Surrogate-model predictions

{"formula": "cubic diamond (C)", "case": "Si–C complex (Si_C–C_i)", "xc": "ML-HSE06", "remark": "shallow levels aren't counted", "transition level above valence band (-1/-2) [eV]": 4.59}
{"formula": "ordered Hf0.5Zr0.5O2", "sg": "Pc, no. 7", "case": "La–Re complex (La_Zr–Re_Zr), an ordered alloy", "xc": "surrogate HSE06", "remark": "shallow levels aren't counted", "transition level above valence band (0/-1) [eV]": 3.77}